Output of a DFT surrogate:

ML-r2SCAN+rVV10 with HSE06 band edges gives the chalcopyrite CuInTe2(110)/cubic InP(110) heterointerface a valence band offset of CuInTe2 with respect to InP of 0.62 eV. ML-RPBE predicts that the (101) Ru2Ga3In4Sc3O6 surface [I4mm] has a DFT (RPBE) adsorption energy for O* of -0.13 eV. ML-r2SCAN+U gives the interchange of one Zn atom and one Ni atom in NiZn6O8 [Fm-3m] (charge: 0) a defect formation energy E_form of a closely spaced antisite pair of 1.50 eV. ML-r2SCAN with HSE06 band edges predicts that an indium-for-zinc substitution (In_Zn) in Ga2ZnO4 [Imma] (remark: further charges may be stable) has a (+1/0) thermodynamic transition level above the valence band edge of 3.33 eV. ML-r2SCAN meta-GGA gives a dilute Ge dopant in Zr [Im-3m] a solution energy referenced to the solute's elemental chemical potential of -1.13 eV. ML-r2SCAN meta-GGA predicts that V2TaCs4PO8 [I-42d] has an ε_elec from r2SCAN of 3.23. ML-r2SCAN+rVV10 predicts that Rb3C2O6 [P-1] (T = 300 K) has an isotopically pure κ_ph of 0.71 W m⁻¹ K⁻¹. ML-r2SCAN meta-GGA gives the (100) Pt8Ni8Sc6Si7 surface [Fm-3m] a surface energy of 1.92 J/m2. ML-r2SCAN meta-GGA predicts that RhCuS2 [R3m] has an ε_elec from r2SCAN of 17.5. ML-HSE06 hybrid DFT gives C11H8O2S [P21] a predicted bandgap of 3.59 eV. ML-r2SCAN meta-GGA gives Zr4GaS8 [C2/m] a bulk modulus of 31.9 GPa. ML-r2SCAN meta-GGA gives Nb3YAs4O19 [P-1] a high-frequency dielectric constant of 3.71. ML-r2SCAN+rVV10 gives SnSrLi2Se4 [I-42m] a bulk modulus of 36.1 GPa. ML-DFT-LDA predicts that Rh5Be4Cd [P4/mmm] has a ΔE_f of -0.53 eV per atom. ML-r2SCAN meta-GGA gives the (0001) Fe5Ti21Sc6Si3C26 surface [R-3m] a surface energy of 1.44 J/m2. ML-HSE06 + SOC predicts that the junction between ZnxCd1−xSe (x = 0.375) and InxGa1−xP (x = 0.75), (001) orientation, at the in-plane lattice constant of In0.0625Ga0.9375P (remark: this method failed a lab check) has a conduction band offset of In0.75Ga0.25P with respect to Zn0.375Cd0.625Se of 0.34 eV. ML-r2SCAN with HSE06's shift gives amorphous W74Ti18Ge8 oxide (remark: a learned potential made the glass; this method failed a lab check) a predicted Tauc gap of 4.04 eV. ML-r2SCAN with HSE06's shift gives amorphous Co46Ge26In23Nb5 oxide (remark: a learned potential made the glass; this method failed a lab check) a predicted Tauc gap of 3.66 eV. ML-r2SCAN+U and HSE06 predicts that FeLaCaO4 [I4mm] has a total (electronic + ionic) dielectric constant of 40.3. ML-r2SCAN meta-GGA predicts that a neutral O vacancy in BaPdAsO6 [P42nm] (O-rich) has an E_form of 0.00 eV. ML-r2SCAN meta-GGA predicts that NiAl4Mg7Ca3 [Pm] has a bulk modulus of 43.7 GPa. ML-r2SCAN+rVV10 gives Ca(N3)2·2H2O [P21/c] (remark: without LO-TO splitting) a top zone-centre optical mode of 3555 cm⁻¹. ML-r2SCAN meta-GGA gives Ag3Y2SbTe6 [C2/m] an electron band mass of 0.35 mₑ. ML-r2SCAN+rVV10 predicts that a film of defect chalcopyrite ZnAl2Se4(100) on orthorhombic Ag2BaSnSe4(001) (remark: this method failed a lab check) has an interface separation energy of 0.42 J/m2. ML-r2SCAN+rVV10 predicts that single-layer ZrNCl/CuZn(110) has a rigid work of separation of 0.28 J/m2. ML-RPBE gives the (114) surface of CaCoN [P42/mmc] a DFT (RPBE) adsorption energy for C* of 2.66 eV. ML-HSE06 hybrid DFT predicts that DyOs2Pt9 [P4/mmm] (remark: 4f levels left out) has a predicted bandgap of 0.00 eV. ML-r2SCAN meta-GGA predicts that IrSi on F-terminated diamond(111) has an interfacial energy of -3.61 J/m2. ML-r2SCAN+rVV10 gives Pd(001) on a ZrSi(111) substrate (remark: this method failed a lab check) a work of interfacial separation per unit area of 4.50 J/m2. ML-r2SCAN meta-GGA predicts that the (210) FeVP2 surface [P21/m] has a surface energy of 1.45 J/m2. ML-r2SCAN meta-GGA gives CaY3Fe [Pm-3m] a plasma energy of 2.34 eV. ML-r2SCAN meta-GGA gives the (211) Zn16Co7Ti6 surface [Fm-3m] a surface energy of 1.75 J/m2.